Estimates for ideal, clean interfaces

Crystal; Method; Remark; Interface separation energy [J/m^2]
hexagonal Ti5Si3(10-11) on tetragonal Si3Ge(112) [diamond structure (110)]; ML-predicted r2SCAN+rVV10; this method failed a lab check: work of separation; 3.1
β-Ta2N(0001) on tetragonal TiAl3(001); ML-predicted r2SCAN+rVV10; -; 4.8
C2/m CoGe(100) on R-3 CaPtF6(01-12); ML-predicted r2SCAN+rVV10; this method failed a lab check: work of separation; 0.8
Pm-3m CuAu3(111) on Fm-3m Co2MnSi(110); ML-predicted r2SCAN+rVV10; -; 2.9